Estimated by a model fitted to DFT

Formula & Theory & Remark & Work of separation [J/m²] \\
\hline
orthorhombic V$_3$B$_4$(110) on top of orthorhombic Pt$_2$Ge$_3$(100) & ML-r²SCAN+rVV10 & - & 3.09 \\
hexagonal Tm(0001) on top of α-W(100) & ML-r²SCAN+rVV10 & - & 3.91 \\
tetragonal CsAuCl$_3$(112) on top of PuBr3-type DyCl$_3$(021) & ML-r²SCAN+rVV10 & - & 0.16 \\
rhombohedral Bi$_4$Se$_3$(0001) on top of A15 W(100) & ML-r²SCAN+rVV10 & - & 2.55 \\
CaCu5-type ThIr$_5$(11-21) on top of monoclinic Nb$_2$Se(100) & ML-r²SCAN+rVV10 & - & 3.32 \\
B2 PrHg(111) on top of cubic PbF$_2$(111) & ML-r²SCAN+rVV10 & this method failed a lab check: work of separation & 1.85 \\
Pb(111) on Mo2C(110) (ζ-Fe2N structure) & ML-r²SCAN+rVV10 & this method has passed no lab check, and failed one on pairs that react & 2.35 \\
cubic YIr$_2$(111) on top of monoclinic MgV$_2$O$_6$(10-1) & ML-r²SCAN+rVV10 & this method failed a lab check: work of separation & 2.12 \\
β-Co(100) on top of monoclinic HfS$_3$(001) & ML-r²SCAN+rVV10 & this method failed a lab check: work of separation & 2.26 \\
Td-TaIrTe$_4$(001) on top of NaCl-type PaN(100) & ML-r²SCAN+rVV10 & - & 1.28 \\
C2/m TaTe2(20-1) on R-3m CaUO4(01-12) & ML-r²SCAN+rVV10 & this method failed a lab check: work of separation & 0.38 \\
cubic MgAg(110) on top of monoclinic ScTaO$_4$(010) & ML-r²SCAN+rVV10 & this method failed a lab check: work of separation & 1 \\
cubic Mo$_3$Ge(111) on top of monoclinic Nb$_2$Se(100) & ML-r²SCAN+rVV10 & - & 2.84 \\
P-31c Ti6O(0001) on Pm-3m YZn(100) & ML-r²SCAN+rVV10 & - & 3.37 \\
Ag(001)/MoN(0001) stack & ML-r²SCAN+rVV10 & this method has passed no lab check, and failed one on pairs that react & 1.87 \\
tetragonal Y$_2$BiO$_2$(103) on top of β-Co(100) & ML-r²SCAN+rVV10 & - & 1.88 \\
monoclinic Ni$_3$Sn$_4$(100) on top of cubic LiBr(110) & ML-r²SCAN+rVV10 & this method failed a lab check: work of separation & 0.98 \\
hexagonal C(0001) on top of L-Mg$_2$NF(001) & ML-r²SCAN+rVV10 & this method failed a lab check: work of separation & 0.42 \\
rhombohedral As(0001) on top of bct Pa(110) & ML-r²SCAN+rVV10 & - & 1.6 \\
WC-type ZrTe(10-10) on top of orthorhombic YGe$_3$(010) & ML-r²SCAN+rVV10 & - & 1.93 \\
hexagonal NiSb(0001) on top of cubic GaP(111)B & ML-r²SCAN+rVV10 & this method failed a lab check: work of separation & 3.11 \\
cubic La$_2$Hf$_2$O$_7$(110) on top of cubic LaP(100) & ML-r²SCAN+rVV10 & - & 0.63 \\
hexagonal Nb$_3$S$_4$(11-20) on top of tetragonal TiAl$_3$(112) & ML-r²SCAN+rVV10 & - & 1.32 \\
cubic Laves phase YPt$_2$(110) on top of face-centered cubic Pd(110) & ML-r²SCAN+rVV10 & - & 4.17 \\